Approximate values: calculated results with some random noise added.

For P migration by the interstitial mechanism in SnO2 (P42/mnm, rutile, charge +5) (remark: r2SCAN's barrier changed by +0.60 eV from the smaller supercell to the larger, so it may not be converged in the cell's size), approximate DFT (r2SCAN) gives the upper bound on the 3D migration barrier as 3.3 eV.
For the upper bound on the migration barrier in the (2 0 -1) plane of Mn migration by the interstitial mechanism in Al2O3 (C2/m, θ-phase, charge 0, unpaired electrons: 3), approximate DFT (r2SCAN) yields 2.7 eV.
For reference, the approximate DFT (r2SCAN) upper bound on the 3D migration barrier for Cr hopping between interstitial positions in θ-Al2O3 (+3 charge state, unpaired electrons: 3) (remark: r2SCAN's barrier changed by +0.47 eV from the smaller supercell to the larger, so it may not be converged in the cell's size; In r2SCAN a form with the displaced host atom further from the guest, or the host further rearranged, lies up to 0.2 eV below the lowest compact form) is 2.18 eV.
Applied to P hopping between interstitial positions in α-quartz O2Si (-1 charge state), approximate DFT (r2SCAN) gives the upper bound on the 3D migration barrier as about 1.87 eV.
The short answer is that the approximate DFT (r2SCAN) upper bound on the 3D migration barrier for H hopping between interstitial positions in wurtzite BeO (-1 charge state) is 1.69 eV.
For vacancy-mediated Nb diffusion on the Hf sublattice in monoclinic HfO2 (-3 charge state), the approximate DFT (r2SCAN) upper bound on the 3D migration barrier is about 4.23 eV.
At the approximate DFT (r2SCAN) level, the upper bound on the migration barrier in the (0 1 0) plane for Be hopping between interstitial positions in ordered ferroelectric Hf0.5Zr0.5O2 (+2 charge state) is about 1.1 eV.
With approximate DFT (r2SCAN), the upper bound on the migration barrier in the (2 0 1) plane for K hopping between interstitial positions in β-Ga2O3 (+1 charge state) is about 2.4 eV.
This section concerns vacancy-mediated F diffusion on the O sublattice in θ-Al2O3 (+1 charge state) (remark: At the highest saddle the closed shell isn't the lowest electronic state), whose upper bound on the 3D migration barrier in approximate DFT (r2SCAN) is about 5.0 eV.
Estimated upper bound on the 3D migration barrier for Br hopping between interstitial positions in ordered crystalline GaInO4Zn (+1 charge state) (approximate DFT (r2SCAN)): 2.96 eV.
The upper bound on the 3D migration barrier that approximate DFT (r2SCAN) assigns to Pt hopping between interstitial positions in 4H-CSi (+2 charge state) is about 2.87 eV.
The entry for As migration by the vacancy mechanism in SiC (P63mc, 4H, on Si's site, paired with a vacancy of Si, charge +1) (remark: The program warned of excitonic_instability at the lowest form or on the highest hop, so an electronic state may not be the lowest; At the highest saddle the closed shell isn't the lowest electronic state; If the spin changes on the way, to 2 unpaired electrons, the barrier in r2SCAN could be as low as 5.51 eV) records the approximate DFT (r2SCAN) upper bound on the 3D migration barrier as 7.4 eV.
